# Estimates from a network trained on simulations (not first-principles results)

At the ML-HSE06 hybrid DFT level, Si2O3Se (space group Cm) shows a high-frequency dielectric constant ε∞ of 2.72.